Output of a DFT surrogate for possibly hypothetical materials.

Q: What does ML-HSE06+D3 give for TiOI2 (P63/mmc)?
A: The estimated Eg is 0.8 eV.

Q: What does ML-HSE06+D3 give for Zr13Na2S27 (P3)?
A: The estimated Eg is 1.7 eV.

Task: estimate the ML-HSE06 result for monoclinic Nb3YO9 (#5).
Answer: estimated Eg 4.0 eV

Task: estimate the ML-HSE06 result for CsTlCdGeCl6 (P21/c).
Answer: estimated Eg 3.5 eV

Q: What does ML-G0W0 with spin-orbit coupling give for RbSb2Se4 (P-1)?
A: The estimated Eg is 1.7 eV.

Task: estimate the ML-HSEsol result for orthorhombic AlZnLiTe3 (#20).
Answer: estimated Eg 2.7 eV

Q: What does ML-HSE06 give for triclinic ZnRb2P2Se6 (#2)?
A: The estimated Eg is 2.8 eV.

Q: What does ML-HSE06 give for La2Ag3PdAs4 (P2)?
A: The estimated Eg is 0.0 eV.